| formula | space group | method | remark | highest-frequency Γ mode without LO–TO splitting [cm-1] |
|---|---|---|---|---|
| CaCuCo₂F₈ | #12 | ML-r²SCAN+U | without LO-TO splitting | 511 |
| LiZnC | #164 | ML-r2SCAN | without LO-TO splitting | 1471 |
| Al₂MoO₅ | #12 | ML-r2SCAN | without LO-TO splitting | 857 |
| Ba₃ZrSi₃S₁₁ | #140 | ML-r²SCAN+rVV10 | without LO-TO splitting | 604 |
| ordered Ba₁.₅Ca₀.₅MgTeO₆ | #160 | ML-r2SCAN | without LO-TO splitting | 760 |
| Ba₂SrLi₆Mg₄Ta₂O₁₅ | #2 | ML-r2SCAN | without LO-TO splitting | 767 |
| Tl₂LaYS₄ | #10 | ML-r²SCAN+rVV10 | without LO-TO splitting | 277 |
| K₂TcBr₆ | #37 | ML-r²SCAN+rVV10 | without LO-TO splitting | 253 |